Learned estimates of DFT results for possibly hypothetical materials (not simulated directly):

VWMn2Si8 (Pmmm)
functional: ML-r²SCAN
ħω_p,min: 1.3 eV

LaCu2Al (C2/m)
functional: ML-r²SCAN
ħω_p,min: 3.1 eV

Mn15Zn (P-6m2)
functional: ML-r²SCAN
ħω_p,min: 2.2 eV

HSc5Te4 (P-4n2)
functional: ML-r2SCAN+rVV10
ħω_p,min: 1.5 eV

YNi4Pt5Au2 (I-4m2)
functional: ML-r²SCAN
ħω_p,min: 3.1 eV

FeNi5S (P4/mmm)
functional: ML-r²SCAN
ħω_p,min: 1.9 eV

BaCaPdAl (R3m)
functional: ML-r2SCAN+rVV10
ħω_p,min: 2.5 eV

LaCo2C2 (Fddd)
functional: ML-r²SCAN
ħω_p,min: 2.4 eV

SbPtGe3 (P2/m)
functional: ML-r²SCAN
ħω_p,min: 2.7 eV

MoVCrPt (P4mm)
functional: ML-r²SCAN
ħω_p,min: 2.6 eV

Sc3MoPd4 (R-3m)
functional: ML-r²SCAN
ħω_p,min: 3.3 eV

Zn2Pt3Si2 (Pbam)
functional: ML-r²SCAN
ħω_p,min: 3.5 eV